Approximate values: calculated results with some random noise added.

The segregation energy from the bulk obtained with approximate r2SCAN (VASP, relaxed) for a-Ti0.33Si0.67/Si interface model 3 with P_Si in plane 3 (site 1, 4 Si in the first shell) is -0.48 eV.
Evaluating the hole barrier from the lower sheet into the upper for the PbFI/WS2 vdW heterojunction (remark: this method failed a lab check: barrier for holes) with approximate r2SCAN+rVV10 with HSE06 band edges gives about 1.63 eV.
For the In0.8125Ga0.1875As/InAs0.0625P0.9375 interface on In0.6875Al0.3125As(001), we find the approximate HSE06 with spin–orbit coupling hole barrier from the first layer into the second to be 0.41 eV.
System: H at an interstitial site adjacent to O at an interstitial site in zincblende SiGe (F-43m, No. 216, atomically ordered alloy); functional: approximate DFT-HSE06; metastable transition level below conduction band (+1/0): 0.16 eV.
Note that the approximate r2SCAN+rVV10 with HSE06 band edges electron barrier from the lower sheet into the upper for the GaSe/BiOI vdW heterojunction is about 1.17 eV.
We report the approximate DFT-HSE06 migration barrier (in all three dimensions) for In migration by the vacancy mechanism in Si (Fd-3m, diamond-cubic, on Si's site, paired with a vacancy of Si, charge -1) (remark: In r2SCAN, at the lowest form, the triplet lies only +0.02 eV from the closed shell before it relaxes, and it has a path only in the smaller cell) as about 2.57 eV.
Next is an oxygen–zirconium divacancy in baddeleyite (zirconium(IV) oxide) (remark: the host may rearrange around v_O–v_Zr(0); the host may rearrange around v_Zr(0); v_Zr can rearrange into a lower defect), where approximate DFT-HSE06 puts the binding energy (positive if they attract) (between neutral defects) at 6.14 eV.
In the case of a Si atom occupying a Hf lattice site adjacent to a Ta atom occupying a Hf lattice site in ferroelectric orthorhombic hafnium(IV) oxide (remark: some electrons of Si_Hf–Ta_Hf(-6) may be the host's own; Si_Hf–Ta_Hf(-6) may not be converged; the host may rearrange around Si_Hf–Ta_Hf(-6)), the metastable transition level above valence band (-5/-6) from approximate PBE0 is 5.94 eV.
Entry for a C atom occupying an O lattice site adjacent to a W atom occupying a Hf lattice site in monoclinic hafnium(IV) oxide (P21/c, No. 14) (remark: C_O–W_Hf can rearrange into a lower defect): approximate DFT-r2SCAN lowest energy found relative to the nearest pair (charge 0, 3.57 Å apart) = about 3.33 eV.
The approximate r2SCAN (VASP, unrelaxed, k points: 4) functional places the shift of the electron barrier for the phosphorus dopant replacing germanium at site 3 of atomic plane 2 (coordinated by 1 Ge and 3 Si) at the interface between Si0.5Ge0.5 and amorphous Ti0.33(Si,Ge)0.67, sample 3 at about -0.7 eV.
This section concerns the S dopant occupying the Ge position surrounded by 8 Ti and 1 Si within amorphous Ti0.62(Si,Ge)0.38 in contact with Si0.5Ge0.5 (site 10 of sample 1), whose shift of the electron barrier in approximate r2SCAN (VASP, relaxed) is about 0.10 eV.
Applied to Ba on Hf's site next to Sn on Hf's site in monoclinic HfO2 (P21/c) (remark: the host may rearrange around Ba_Hf–Sn_Hf(0)), approximate DFT-HSE06 gives the transition level above valence band (0/-1) as 2.01 eV.
The table lists the approximate DFT-HSE06 shift of the band offsets (GaAs less Ge) for Si substituting for Ge at the interface between GaAs and the Ge(110) substrate (1.46×10¹⁴ atoms/cm²) as -0.01 eV.
With approximate r2SCAN+rVV10 with HSE06 band edges, the electron barrier from the lower sheet into the upper for the BiI3/InSe vdW heterojunction is about -0.97 eV.
Here the transition level above valence band (+1/0) for a Mg atom occupying an Al lattice site adjacent to a Mg atom occupying an Al lattice site in rhombohedral lanthanum aluminium oxide (R-3c, No. 167) (remark: the host may rearrange around Mg_Al–Mg_Al(+1); the host may rearrange around Mg_Al–Mg_Al(0)) is given by approximate PBE0 as 0.72 eV.
Approximate DFT-HSE06 partition energy (inside Si0.75Ge0.25 less inside Si) for As replacing Ge or Si at the interface between Si0.75Ge0.25 and the Si(001) substrate (1.69×10¹⁴ atoms/cm²) (remark: the alloy is an ordered stand-in): -0.08 eV.
In approximate DFT-r2SCAN, the metastable transition level above valence band (+3/+2) associated with a Bi substitutional adjacent to a Te substitutional in elemental silicon is -0.41 eV.
